compound & space group & method & result \\
\hline
LaMg$_2$Pt$_{10}$ & Ibam, orthorhombic & ML-DFT (r2SCAN) & visible light transmittance of a 10 nm film 21 % \\
AsB$_6$Si$_2$ & Ccce, orthorhombic & ML-r2SCAN+rVV10 shifted to the HSE06 gap & long-wavelength birefringence 0.25 \\